Rough figures, taken from calculations and perturbed at random

[approximate DFT-HSE06] monoclinic hafnium oxide (P2_1/c), (Y_Hf + F_O) complex: Eb (positive if bound) for F_O⁺ + Y_Hf⁰ → (F_O-Y_Hf)⁺ = 0.18 eV